Machine-learning estimates, not calculations

C2/m NbTe2(10-1) on top of P-3m1 CaMg2Bi2(10-11)
functional: surrogate r²SCAN+rVV10
remark: this method failed a lab check: work of separation
work of separation (WoS): 0.32 J m⁻²